Approximate values from a learned model

Task: estimate the ML-r2SCAN result for Ga₇Ta₃₂Zr₉Si₃C₂₁ in #174.
Answer: plasma energy 2.16 eV

Task: estimate the ML-DD-RSH-CAM result for As vacancy in Ca3Y2As4 in C2/c (remark: further charges may be stable).
Answer: (+/0) charge transition level above the VBM 1.07 eV

Task: estimate the ML model of a learned potential result for amorphous Ta69Sc17Sr14 oxide.
Answer: volumetric mass density 6.09 g/cm^3

Task: estimate the ML-HSE06 + SOC result for the ZnCdSe (31.25% Zn)/In₀.₈₇₅Ga₀.₁₂₅As₀.₅P₀.₅ heterojunction (substrate: Zn₀.₃₇₅Cd₀.₆₂₅Se(001)) (remark: this method failed a lab check).
Answer: ΔEv (Zn₀.₃₁₂₅Cd₀.₆₈₇₅Se relative to In₀.₈₇₅Ga₀.₁₂₅As₀.₅P₀.₅) -0.60 eV

Task: estimate the ML model of the study of adsorption in HSE06 (starting from r²SCAN's structures) result for a (010)-oriented surface of Mg₂As₂W₃O₁₃ in #2.
Answer: HSE06 ΔE_ads(H) 0.35 eV

Task: estimate the ML-HSE06 result for Al₂LiNaO₄ in #10 (remark: without LO-TO splitting).
Answer: top zone-centre optical mode 765 cm⁻¹

Task: estimate the ML model of the study of adsorption in HSE06 (starting from r²SCAN's structures) result for a (130)-oriented surface of RhMg₁₁Sr in #12.
Answer: HSE06 ΔE_ads(Cl) -2.37 eV

Q: What does ML-r²SCAN+rVV10 with HSE06 band edges give for GaN(101̄0) (wurtzite structure) with an Ir(111) overlayer?
A: The Schottky barrier height for electrons is 1.67 eV.

Task: estimate the ML-r²SCAN with HSE06 band edges result for InGaAs₂(001) with a Ta₂AlC overlayer (remark: this method failed a lab check).
Answer: Schottky barrier height for electrons -0.23 eV

Q: What does ML-r2SCAN give for ScAg₇F₁₂ in #148?
A: The plasma energy is 0.57 eV.

Q: What does ML-HSE06 on a learned potential's paths give for Sr migration by the vacancy mechanism in Sr7LaCo2Ag14P32 in Fddd (charge: 2, path: the easiest)?
A: The migration barrier is 2.04 eV.

Q: What does ML-r²SCAN with HSE06 band edges give for Ge(111) with a VSb₂ overlayer (remark: this method failed a lab check)?
A: The Schottky barrier height for electrons is 0.67 eV.

Q: What does ML-r²SCAN+rVV10 give for CrMgTe in #63?
A: The bulk modulus is 37.2 GPa.

Task: estimate the ML-r2SCAN result for a (100)-oriented surface of Y₅O₁₀Se₂Br₃ in #44.
Answer: IP 6.53 eV

Q: What does ML-r²SCAN+rVV10 give for a ScNiBi(110)/Tl₂O(0001) stack (remark: this method failed a lab check)?
A: The work of separation is 0.77 J/m2.

Q: What does ML-HSE06 give for AlNdCdO₄ in #65 (remark: 4f levels left out)?
A: The predicted energy band gap is 3.74 eV.

Q: What does ML-r2SCAN give for Si₃Be on a-HfO₂ (remark: a learned potential made the glass; this method failed a lab check)?
A: The metal gate effective work function is 3.57 eV.

Task: estimate the ML-HSE06 + SOC result for the GaAsSb (50% Sb)/In₀.₅Al₀.₅As₀.₈₇₅Sb₀.₁₂₅ heterojunction (substrate: GaAs(001)) (remark: this method failed a lab check).
Answer: ΔEc (In₀.₅Al₀.₅As₀.₈₇₅Sb₀.₁₂₅ relative to GaAs₀.₅Sb₀.₅) -0.14 eV

Task: estimate the ML-r²SCAN+rVV10 with HSE06 band edges result for ScS(100)/K₂MgH₄(001) (remark: this method failed a lab check).
Answer: Schottky barrier height for electrons 1.22 eV

Q: What does ML-r²SCAN and PBEsol+U give for Hf₂Ag₃F₁₄ in #12?
A: The high-frequency dielectric constant is 3.50.

Q: What does ML-r²SCAN+rVV10 give for a Cr₃C(011)/Ge(110) stack (remark: this method failed a lab check)?
A: The work of separation is 3.54 J/m2.

Task: estimate the ML-r²SCAN+rVV10 result for a (001)-oriented surface of AlSb₃PSe₂S₄ in #2.
Answer: surface energy γ 0.18 J/m2

Q: What does ML-r²SCAN+rVV10 give for amorphous Zn41Al28Ge19Ga12 oxide (remark: a learned potential made the glass)?
A: The formation energy per atom is -2.15 eV/atom.

Q: What does ML-r²SCAN+U and HSE06 give for Rb₂Co(K₂P₂O₇)₂·2H₂O in #2?
A: The static εr is 6.18.

Q: What does ML-r²SCAN+U give for Ca12Mn4Fe3As6O30 in C2/m (at 300 K)?
A: The lattice thermal conductivity without isotope scattering is 2.76 W/m-K.

Task: estimate the ML-r2SCAN result for a (0001)-oriented surface of GeC in #164.
Answer: surface energy γ 0.93 J/m2

Q: What does ML-r2SCAN give for a (101̄)-oriented surface of Cu₈N₃H₈O₂F₁₁ in #6?
A: The surface energy γ is 0.29 J/m2.

Q: What does ML-r²SCAN+U+rVV10 give for In3Co2NiMo2O12 in P21?
A: The electron effective mass is 1.96 m0.

Task: estimate the ML-r²SCAN+rVV10 result for a SrMg₂As₂(0001)/RbI(100) stack (remark: this method failed a lab check).
Answer: work of separation 0.36 J/m2

Task: estimate the ML-r²SCAN+rVV10 result for K2IrBr4F2 in C2/m.
Answer: hole effective mass mh* 2.49 m0

Q: What does ML-HSE06 + SOC give for the InGaSb (62.5% In)/InAlAs (81.25% In) heterojunction (substrate: InP(001)) (remark: this method failed a lab check)?
A: The ΔEv (In₀.₆₂₅Ga₀.₃₇₅Sb relative to In₀.₈₁₂₅Al₀.₁₈₇₅As) is 1.10 eV.

Q: What does ML-r²SCAN+rVV10 give for AlMg₂CuS₄ in #15 (300 K)?
A: The lattice thermal conductivity without isotope scattering is 3.13 W/m-K.